Crystal; Symmetry; Theory; Result
TmSc3O6 (111); Ibca, #73; ML-RPBE; CO adsorption energy using the revised PBE functional of Hammer, Hansen and Nørskov -0.36 eV
Hf2NbFe8Al (10-11); P3m1, #156; an ML model of the study of adsorption in HSE06+D4 (starting from r2SCAN's structures); F* adsorption energy ΔE_ads (hybrid DFT, HSE06+D4) -2.28 eV